Approximate values: calculated results with some random noise added.

The entry for an AlₓGa₁₋ₓSb (x = 0.1875)/InAs₁₋ₓSbₓ (x = 0.25) heterostructure grown on GaSb(001) records the approximate HSE06+SOC VBM of Al₀.₁₈₇₅Ga₀.₈₁₂₅Sb relative to InAs₀.₇₅Sb₀.₂₅ as about 0.37 eV.
Within approximate HSE06+SOC, the VBM of GaP₀.₉₃₇₅Sb₀.₀₆₂₅ relative to GaP₀.₈₁₂₅Sb₀.₁₈₇₅ for a GaP₁₋ₓSbₓ (x = 0.0625)/GaP₁₋ₓSbₓ (x = 0.1875) heterostructure grown on GaP(001) comes to -0.06 eV.
With exchange and correlation described by approximate HSE06+SOC, the VBM of In₀.₆₈₇₅Al₀.₃₁₂₅Sb relative to In₀.₈₁₂₅Al₀.₁₈₇₅Sb for an InₓAl₁₋ₓSb (x = 0.6875)/InₓAl₁₋ₓSb (x = 0.8125) heterostructure grown on In₀.₈₁₂₅Al₀.₁₈₇₅Sb(001) is about -0.1 eV.
According to approximate HSE06+SOC, the VBM of In₀.₁₈₇₅Al₀.₇₅Ga₀.₀₆₂₅Sb relative to In₀.₅₆₂₅Ga₀.₄₃₇₅As for an In₀.₁₈₇₅Al₀.₇₅Ga₀.₀₆₂₅Sb/InₓGa₁₋ₓAs (x = 0.5625) heterostructure grown on In₀.₈₇₅Al₀.₁₂₅As(001) equals 0.4 eV.
Evaluating the VBM of Ge relative to Si₀.₂₁₈₇₅Ge₀.₇₈₁₂₅ for a Ge/Si₁₋ₓGeₓ (x = 0.78125) heterostructure grown on Ge(110) with approximate HSE06+SOC gives 0.0 eV.
If approximate dielectric-dependent hybrid+SOC is used for a β-(AlₓGa₁₋ₓ)₂O₃ (x = 0.25)/β-AlInₓGa₁₋ₓO₃ (x = 0.25) heterostructure grown on β-AlIn₀.₂₅Ga₀.₇₅O₃(2̄01) (remark: this method failed a lab check: barrier for holes), the resulting VBM of β-Al₀.₅Ga₁.₅O₃ relative to β-AlIn₀.₂₅Ga₀.₇₅O₃ is 0.1 eV.
For reference, the approximate HSE06+SOC VBM of In₀.₅₆₂₅Al₀.₄₃₇₅As relative to AlAs₀.₄₃₇₅Sb₀.₅₆₂₅ for In0.5625Al0.4375As/AlAs0.4375Sb0.5625 on In0.5625Al0.4375As(001) is -0.35 eV.
For the VBM of In₀.₆₈₇₅Ga₀.₃₁₂₅As₀.₇₅P₀.₂₅ relative to In₀.₃₇₅Al₀.₃₇₅Ga₀.₂₅As of an In₀.₆₈₇₅Ga₀.₃₁₂₅As₀.₇₅P₀.₂₅/In₀.₃₇₅Al₀.₃₇₅Ga₀.₂₅As heterostructure grown on InP(001), approximate HSE06+SOC yields about -0.01 eV.
Within the approximate HSE06+SOC approximation, the VBM of CdSe relative to Al₀.₆₈₇₅Ga₀.₃₁₂₅P₀.₁₂₅Sb₀.₈₇₅ for CdSe/Al0.6875Ga0.3125P0.125Sb0.875 on GaSb(110) takes the value about -1.4 eV.
With approximate HSE06+SOC, the VBM of Hg₀.₃₁₂₅Zn₀.₆₈₇₅S₀.₆₂₅Se₀.₃₇₅ relative to ZnSe₀.₈₇₅Te₀.₁₂₅ for a Hg₀.₃₁₂₅Zn₀.₆₈₇₅S₀.₆₂₅Se₀.₃₇₅/ZnSe₁₋ₓTeₓ (x = 0.125) heterostructure grown on GaAs(001) is -0.42 eV.
Checked the approximate HSE06+SOC VBM of InAs relative to Hg₀.₄₃₇₅Zn₀.₁₂₅Mg₀.₄₃₇₅Se for an InAs/Hg₀.₄₃₇₅Zn₀.₁₂₅Mg₀.₄₃₇₅Se heterostructure grown on InAs(110) and got about 0.7 eV.
The approximate HSE06+SOC VBM of MgSe relative to Zn₀.₅₆₂₅Cd₀.₄₃₇₅Se for a MgSe/ZnₓCd₁₋ₓSe (x = 0.5625) heterostructure grown on InP(001) is -1.07 eV.
Using approximate dielectric-dependent hybrid+SOC, we find that the VBM of K₀.₅Ag₀.₅Ta₀.₅Sb₀.₅O₃ relative to YInO₃ for K0.5Ag0.5Ta0.5Sb0.5O3/YInO3 on YInO3(001) is -0.15 eV.
Turning to a HgₓMg₁₋ₓTe (x = 0.5)/HgₓMg₁₋ₓTe (x = 0.1875) heterostructure grown on CdTe(001), the approximate HSE06+SOC VBM of Hg₀.₅Mg₀.₅Te relative to Hg₀.₁₈₇₅Mg₀.₈₁₂₅Te amounts to 0.39 eV.
At the approximate HSE06+SOC level, the VBM of Cd₀.₉₃₇₅Mg₀.₀₆₂₅S₀.₅Se₀.₅ relative to Hg₀.₂₅Mg₀.₇₅S₀.₆₂₅Te₀.₃₇₅ for Cd0.9375Mg0.0625S0.5Se0.5/Hg0.25Mg0.75S0.625Te0.375 on MgSe0.8125Te0.1875(001) is -0.5 eV.
Approximate HSE06+SOC puts the VBM of Hg₀.₄₃₇₅Cd₀.₅₆₂₅S relative to Hg₀.₁₂₅Mg₀.₈₇₅Se for a HgₓCd₁₋ₓS (x = 0.4375)/HgₓMg₁₋ₓSe (x = 0.125) heterostructure grown on InP(001) at about 0.27 eV.
